We used a machine-learned model to estimate what the named method would give for every value below; these are not calculations or measurements. Some random noise has been added.

The estimated HSE06 value of the defect-pair binding energy (all species neutral, positive for attraction) for a defect pair in InGaAs2 with one Zn atom in an interstitial position next to substitutional H on the As site is about 2.0 eV.
Going by estimated HSE06, the defect-defect binding energy for substitutional Se on the N site immediately neighbouring the Zr-on-B substitution in cubic BN (remark: all defects neutral) should be about -0.35 eV.
The short answer is that the estimated HSE06 binding energy (cost of moving the two defects far apart, all species neutral) for a pair of adjacent defects in Sc2O3 (Ia-3) comprising H on the O sublattice and Zn at a site normally held by Sc is 1.5 eV.
What does estimated HSE06 give for the neutral-pair binding energy of the first-neighbour pair formed by substitutional C on the Ga site and Br occupying one As site in In0.5Ga0.5As, with In and Ga in alternate (001) planes (the real alloy is mostly random)? about 1.1 eV.
Note that the estimated HSE06 binding energy (energy released when two neutral defects form a neutral pair) for a single Ti vacancy next to an extra Hf atom between lattice sites in rutile TiO2 is 8.8 eV.
What does estimated HSE06 give for the pair binding energy of Na substituting for Si with vanadium on the Si sublattice as its nearest neighbour in Si3N4 (P63/m) (remark: all defects neutral)? 5.03 eV.
The estimated HSE06 value of the pair binding strength (energy by which the neutral pair lies below its separate neutral constituents) for an adsorbed F atom as a nearest neighbour of a single Sn atom replacing Mo in monolayer MoS2 is about 1.00 eV.
Estimated HSE06 puts the pairwise binding energy for one H atom in place of a host O atom and substitutional Ag on the Sn site side by side in SnO2 (P42/mnm) (remark: all defects neutral) at 1.77 eV.
When one Al atom adsorbed on the sheet adjacent to the Au adatom in monolayer WSe2 (remark: all defects neutral) is treated with estimated HSE06, the defect-pair binding energy is 2.93 eV.
The estimated HSE06 data give the pair binding energy (energy of the isolated neutral defects minus that of the neutral pair) for the nearest-neighbour pair of B at an interstitial site and the S-on-O substitution in MgO as 0.6 eV.
